Calculated results with some random noise added

alpha-Al2O3, pair made of a native oxygen interstitial and a native oxygen interstitial
functional: approximate HSE06 hybrid DFT
transition level above valence band (+1/0): 1.14 eV

diamond cubic Si, pair made of aluminum at a substitutional site and tin at a substitutional site
functional: approximate HSE06 hybrid DFT
remark: Al_Si–Sn_Si(0) may not be converged
binding energy (positive if they attract) (Fermi level at the valence band's top): 0.12 eV

c-In2O3, pair made of hafnium incorporated on the indium sublattice and zinc incorporated on the indium sublattice
functional: approximate HSE06 hybrid DFT
binding energy (positive if they attract) (between neutral defects): 2.44 eV

4H-SiC, pair made of vanadium incorporated on the silicon sublattice and fluorine in an interstitial position
functional: approximate HSE06 hybrid DFT
transition level above valence band (-1/-2): 2.59 eV

ZnTe in F-43m, Mo migration by the interstitial mechanism, zinc-blende, charge 0
functional: approximate r2SCAN meta-GGA
remark: The search reached its limit of time before it had tried every likely hop, so a lower path is likelier than usual; At the highest saddle the closed shell isn't the lowest electronic state; If the spin changes on the way, to 4 unpaired electrons, the barrier in r2SCAN could be as low as 0.58 eV; If the spin changes on the way, to 4 unpaired electrons, the barrier in HSE06 could be as low as 0.59 eV; If the spin changes on the way, to 2 unpaired electrons, the barrier in r2SCAN in the smaller cell could be as low as 1.16 eV
migration barrier (in all three dimensions): 2.35 eV

BN in F-43m, pair made of oxygen incorporated on the nitrogen sublattice and a nitrogen vacancy defect
functional: approximate HSE06 hybrid DFT
remark: O_N–v_N(-2) can rearrange into a lower defect; O_N–v_N(-2) has rearranged away from the named sites; O_N–v_N can rearrange into a lower defect; at or just beyond a band edge in HSE06
transition level above valence band (0/-2): 6.37 eV

monoclinic Ga2O3, pair made of indium incorporated on the gallium sublattice and a gallium vacancy defect
functional: approximate HSE06 hybrid DFT
remark: In_Ga–v_Ga can rearrange into a lower defect
transition level above valence band (0/-1): 1.04 eV

wurtzite GaN in P63mc, Fe on Ga's site next to In on Ga's site
functional: approximate HSE06 hybrid DFT
binding energy (positive if they attract) (Fermi level at the valence band's top): 0.03 eV

zincite (ZnO), pair made of chlorine incorporated on the oxygen sublattice and silicon incorporated on the zinc sublattice
functional: approximate HSE06 hybrid DFT
binding energy (positive if they attract) (Cl_O(+1) + Si_Zn(+2) → Cl_O–Si_Zn(+3)): -1.73 eV

cuprite Cu2O, pair made of magnesium incorporated on the copper sublattice and an oxygen vacancy defect
functional: approximate HSE06 hybrid DFT
remark: the host may rearrange around Mg_Cu(-1)
binding energy (positive if they attract) (Fermi level at the conduction band's bottom): 0.79 eV

cassiterite (SnO2), pair made of indium incorporated on the tin sublattice and an oxygen vacancy defect
functional: approximate HSE06 hybrid DFT
binding energy (positive if they attract) (between neutral defects): 2.93 eV

baddeleyite-type HfO2, pair made of titanium incorporated on the hafnium sublattice and a native oxygen interstitial
functional: approximate HSE06 hybrid DFT
binding energy (positive if they attract) (Ti_Hf(-1) + O_i(-2) → Ti_Hf–O_i(-3)): 0.05 eV

bixbyite Y2O3, diffusion of interstitial phosphorus, 5+ charge state
functional: approximate HSE06 hybrid DFT
remark: r2SCAN's barrier changed by -0.50 eV from the smaller supercell to the larger, so it may not be converged in the cell's size
migration barrier (in all three dimensions): 2.43 eV

ordered Hf0.5Zr0.5O2 in Pc, pair made of aluminum incorporated on the hafnium sublattice and tungsten incorporated on the hafnium sublattice, ordered alloy structure
functional: approximate HSE06 hybrid DFT
binding energy (positive if they attract) (Al_Hf(-1) + W_Hf(+2) → Al_Hf–W_Hf(+1)): 0.63 eV

diamond-cubic Ge, diffusion of interstitial silicon, neutral charge state
functional: approximate r2SCAN meta-GGA
migration barrier (in all three dimensions): 0.29 eV

cubic BAs, pair made of beryllium incorporated on the boron sublattice and silicon incorporated on the arsenic sublattice
functional: approximate HSE06 hybrid DFT
transition level above valence band (-1/-2): 1.5 eV

2H-WSe2 in P63/mmc, pair made of molybdenum incorporated on the tungsten sublattice and phosphorus incorporated on the selenium sublattice
functional: approximate HSE06 hybrid DFT
binding energy (positive if they attract) (between neutral defects): -1.02 eV

monoclinic ZrO2, pair made of aluminum incorporated on the zirconium sublattice and hafnium incorporated on the zirconium sublattice
functional: approximate HSE06 hybrid DFT
binding energy (positive if they attract) (between neutral defects): -0.06 eV

2H-MoS2, pair made of carbon incorporated on the sulfur sublattice and a molybdenum vacancy defect
functional: approximate HSE06 hybrid DFT
remark: C_S–v_Mo can rearrange into a lower defect
transition level above valence band (0/-1): 1.12 eV

hafnon (HfSiO4), pair made of phosphorus incorporated on the silicon sublattice and antisite silicon on the hafnium sublattice
functional: approximate HSE06 hybrid DFT
binding energy (positive if they attract) (between neutral defects): 2.5 eV

wurtzite BeO in P63mc, B on Be's site next to F on O's site
functional: approximate HSE06 hybrid DFT
remark: B_Be–F_O can rearrange into a lower defect
binding energy (positive if they attract) (between neutral defects): 3.12 eV

tetragonal SrTiO3, diffusion of interstitial beryllium, 2+ charge state
functional: approximate r2SCAN meta-GGA
migration barrier (in all three dimensions): 0.76 eV

wurtzite AlN in P63mc, Ga on Al's site next to Hf on Al's site
functional: approximate HSE06 hybrid DFT
binding energy (positive if they attract) (Ga_Al(0) + Hf_Al(0) → Ga_Al–Hf_Al(0)): -0.54 eV

beta-Si3N4 in P63/m, pair made of boron incorporated on the silicon sublattice and boron incorporated on the silicon sublattice
functional: approximate HSE06 hybrid DFT
binding energy (positive if they attract) (B_Si(-1) + B_Si(-1) → B_Si–B_Si(-2)): -0.59 eV

zincblende GaP in F-43m, pair made of a gallium vacancy defect and hydrogen in an interstitial position
functional: approximate HSE06 hybrid DFT
remark: v_Ga can rearrange into a lower defect
binding energy (positive if they attract) (v_Ga(-1) + H_i(+1) → v_Ga–H_i(0)): 2.29 eV

orthorhombic Si2N2O, diffusion of interstitial potassium, 1+ charge state
functional: approximate r2SCAN meta-GGA
migration barrier (along [0 0 1]): 0.93 eV

LiTaO3 in R3c, C migration by the interstitial mechanism, rhombohedral, charge +4
functional: approximate r2SCAN meta-GGA
remark: In r2SCAN a form with the displaced host atom further from the guest, or the host further rearranged, lies up to 0.2 eV below the lowest compact form
migration barrier (in all three dimensions): 1.97 eV

sphalerite ZnSe, pair made of nitrogen incorporated on the selenium sublattice and hydrogen in an interstitial position
functional: approximate HSE06 hybrid DFT
binding energy (positive if they attract) (N_Se(-1) + H_i(+1) → N_Se–H_i(0)): 1.98 eV

zincblende Si0.5Ge0.5, pair made of tin incorporated on the germanium sublattice and fluorine in an interstitial position, ordered alloy structure
functional: approximate HSE06 hybrid DFT
remark: Sn_Ge(0) can rearrange into a lower defect; F_i(+1) can rearrange into a lower defect; F_i can rearrange into a lower defect
binding energy (positive if they attract) (Sn_Ge(0) + F_i(+1) → Sn_Ge–F_i(+1)): -0.23 eV

fluorite-type CaF2, diffusion of interstitial sulfur, 2+ charge state
functional: approximate HSE06 hybrid DFT
migration barrier (in all three dimensions): 0.64 eV

ZB InP, pair made of cadmium incorporated on the indium sublattice and a phosphorus vacancy defect
functional: approximate HSE06 hybrid DFT
binding energy (positive if they attract) (between neutral defects): 1.64 eV

ZnS in F-43m, Al migration by the interstitial mechanism, zinc-blende, charge +1
functional: approximate HSE06 hybrid DFT
migration barrier (in all three dimensions): 0.76 eV